Machine-learning estimates, not calculations

- 4H-SiC [P63mc], C on Si's site next to Pd on C's site: surrogate HSE06 pairing energy (energy cost of separating the pair) for C_{Si}^{×} + Pd_{C}′′ ⇌ (C_{Si}–Pd_{C})′′ 1.91 eV
- ZB gallium monoarsenide, Sr-Si pair (Sr_{Ga}–Si_{As}): ML-estimated HSE06 pairing energy (energy cost of separating the pair) for Si_{As}′ + Sr_{Ga}^{•} ⇌ (Si_{As}–Sr_{Ga})^{×} 0.64 eV
- wurtzite BeO [P63mc], interstitial Co next to interstitial Ni: ML-predicted HSE06 pairing energy (energy cost of separating the pair) for Co_{i}^{••} + Ni_{i}^{••} ⇌ (Co_{i}–Ni_{i})^{••••} -2.41 eV
- wurtzite gallium mononitride [P6_3mc], Cr-Cd pair (Cr_{i}–Cd_{Ga}): estimated HSE06 pairing energy (energy cost of separating the pair) for Cd_{Ga}′ + Cr_{i}^{•••} ⇌ (Cd_{Ga}–Cr_{i})^{••} 1.98 eV
- alpha-quartz silicon(IV) oxide [P3_221], Cu-Sr pair (Cu_{i}–Sr_{Si}): ML-estimated HSE06 pairing energy (energy cost of separating the pair) for p-type limit, E_F = E_v 0.01 eV
- InGaZnO4 (indium gallium zinc oxide) [P2/m], W-Ca pair (W_{Zn}–Ca_{Ga}), ordered alloy phase: surrogate HSE06 pairing energy (energy cost of separating the pair) for Ca_{Ga}′ + W_{Zn}^{•••} ⇌ (Ca_{Ga}–W_{Zn})^{••} 1.04 eV
- monoclinic ZrO2 [P21/c], Ta on Zr's site next to Ta on Zr's site: ML-HSE06 pairing energy (energy cost of separating the pair) for Ta_{Zr}^{×} + Ta_{Zr}^{×} ⇌ (Ta_{Zr}–Ta_{Zr})^{×} 0.16 eV
- θ-aluminium oxide [C2/m], Ga-Fe pair (Ga_{O}–Fe_{Al}): ML-predicted HSE06 pairing energy (energy cost of separating the pair) for neutral defects 1.7 eV
- monoclinic hafnium dioxide [P2_1/c], Si-Ca pair (Si_{O}–Ca_{Hf}): ML-predicted HSE06 pairing energy (energy cost of separating the pair) for Ca_{Hf}′′ + Si_{O}^{••} ⇌ (Ca_{Hf}–Si_{O})^{×} 1.83 eV
- bixbyite In2O3 [Ia-3], Fe on In's site next to Mo on In's site: surrogate HSE06 pairing energy (energy cost of separating the pair) for Fe_{In}^{×} + Mo_{In}^{•••} ⇌ (Fe_{In}–Mo_{In})^{•••} 0.17 eV
- cubic scandium(III) oxide, Zr-Nb pair (Zr_{Sc}–Nb_{Sc}): ML-HSE06 pairing energy (energy cost of separating the pair) for Nb_{Sc}^{×} + Zr_{Sc}^{•} ⇌ (Nb_{Sc}–Zr_{Sc})^{•} 0.17 eV
- zinc-blende indium monophosphide, C-Li pair (C_{i}–Li_{In}): estimated HSE06 pairing energy (energy cost of separating the pair) for n-type limit, E_F = E_c 0.8 eV
- diamond cubic Si [Fd-3m], As on Si's site next to interstitial Cr: ML-estimated HSE06 pairing energy (energy cost of separating the pair) for neutral defects 0.16 eV
- MgO (magnesium monoxide) [Fm-3m], In-Be pair (In_{Mg}–Be_{Mg}): ML-HSE06 pairing energy (energy cost of separating the pair) for Be_{Mg}′ + In_{Mg}^{×} ⇌ (Be_{Mg}–In_{Mg})′ 0.84 eV
- zinc-blende AlAs [F-43m], Sn on Al's site next to a vacancy of As: ML-HSE06 pairing energy (energy cost of separating the pair) for E_F = E_v + E_g/2 0.78 eV
- monoclinic gallia, Cu-Be pair (Cu_{i}–Be_{Ga}): estimated HSE06 pairing energy (energy cost of separating the pair) for n-type limit, E_F = E_c 1.07 eV
- cuprite dicopper oxide, P-Na pair (P_{Cu}–Na_{Cu}): ML-predicted HSE06 pairing energy (energy cost of separating the pair) for neutral defects 0.34 eV
- BN (boron nitride) [F-43m], Cu-Be pair (Cu_{i}–Be_{i}): ML-predicted HSE06 pairing energy (energy cost of separating the pair) for neutral defects 1.63 eV
- C (carbon) [Fd-3m], Te-I pair (Te_{C}–I_{C}): ML-estimated HSE06 pairing energy (energy cost of separating the pair) for I_{C}^{×} + Te_{C}^{×} ⇌ (I_{C}–Te_{C})^{×} 2.73 eV
- Si2N2O [Cmc21], As on Si's site next to interstitial N: surrogate HSE06 pairing energy (energy cost of separating the pair) for p-type limit, E_F = E_v -1.28 eV
- cubic BAs [F-43m], C on As's site next to Sc on B's site: ML-predicted HSE06 pairing energy (energy cost of separating the pair) for C_{As}′ + Sc_{B}^{×} ⇌ (C_{As}–Sc_{B})′ 0.76 eV
- zinc-blende Si0.5Ge0.5, Mg-Ga pair (Mg_{Ge}–Ga_{Si}), ordered alloy phase: ML-predicted HSE06 pairing energy (energy cost of separating the pair) for neutral defects 0.64 eV
- HfSiO4 [I41/amd], Al on Si's site next to Cd on Si's site: ML-predicted HSE06 pairing energy (energy cost of separating the pair) for Al_{Si}′ + Cd_{Si}′ ⇌ (Al_{Si}–Cd_{Si})′′ -0.11 eV
- ordered Hf0.5Zr0.5O2 [Pc], La-C pair (La_{Zr}–C_{Hf}), ordered alloy phase: ML-estimated HSE06 pairing energy (energy cost of separating the pair) for C_{Hf}^{•} + La_{Zr}′ ⇌ (C_{Hf}–La_{Zr})^{×} 1.12 eV
- diamond-cubic germanium [Fd-3m], vanadium interstitial next to a Ru substitutional: surrogate HSE06 pairing energy (energy cost of separating the pair) for Ru_{Ge}^{•} + vanadium_{i}^{•} ⇌ (Ru_{Ge}–vanadium_{i})^{••} 0.45 eV
- zinc-blende ZnS, vacancy-Cu pair (V_{S}–Cu_{Zn}): ML-predicted HSE06 pairing energy (energy cost of separating the pair) for Cu_{Zn}′ + V_{S}^{×} ⇌ (Cu_{Zn}–V_{S})′ 0.8 eV
- cubic Y2O3 [Ia-3], As on O's site next to interstitial Fe: ML-predicted HSE06 pairing energy (energy cost of separating the pair) for As_{O}^{•} + Fe_{i}^{•} ⇌ (As_{O}–Fe_{i})^{••} 0.84 eV
- 2H-MoS2 [P63/mmc], In on Mo's site next to Ta on Mo's site: ML-estimated HSE06 pairing energy (energy cost of separating the pair) for neutral defects -0.13 eV
- wurtzite aluminium nitride [P6_3mc], W-Ba pair (W_{Al}–Ba_{Al}): estimated HSE06 pairing energy (energy cost of separating the pair) for neutral defects 3.25 eV
- wurtzite zinc monoxide, Sn-Ga pair (Sn_{Zn}–Ga_{O}): estimated HSE06 pairing energy (energy cost of separating the pair) for E_F = E_v + E_g/2 0.84 eV
- alpha-tin(II) oxide [P4/nmm], Cu-In pair (Cu_{i}–In_{Sn}): ML-estimated HSE06 pairing energy (energy cost of separating the pair) for neutral defects 0.96 eV
- CuAu-I ordered InGaAs2 [P-4m2], P on Ga's site next to Se on As's site, an ordered alloy: ML-HSE06 pairing energy (energy cost of separating the pair) for n-type limit, E_F = E_c 0.59 eV